# Values estimated by a neural network for materials that may not exist

Within ML-r2SCAN+rVV10, the tetragonal Ir3Si(101)/rhombohedral NaN3(01-12) interface (remark: this method failed a lab check) is found to have a work of separation of 0.69 J/m^2.